Compound; Method; Remark; ΦBn [eV]
PtCoO₂/Ga₂AsSb(110) stack; ML-r2SCAN with HSE06 band edges; this method failed a lab check; 0.1
Zr₃Cu₄Si₂/Si(001) stack, with W segregation; ML-r2SCAN with HSE06 band edges; this method failed a lab check; 0.2
TiAl3 on GaAs(001); ML-r2SCAN with HSE06 band edges; this method failed a lab check; 0.4
TaSi2 on 3C-SiC(110); ML-r2SCAN with HSE06 band edges; this method failed a lab check; 0.5
Ti3Pd5 on Ga2AsSb(001); ML-r2SCAN with HSE06 band edges; this method failed a lab check; 0.1
MgAu/GaN(000-1) stack; ML-r2SCAN with HSE06 band edges; this method failed a lab check; 1.1
V₃Sb/Si(001) stack; ML-r2SCAN with HSE06 band edges; this method failed a lab check; 0.4
TiNi/AlGaAs₂(110) stack; ML-r2SCAN with HSE06 band edges; this method failed a lab check; 0.7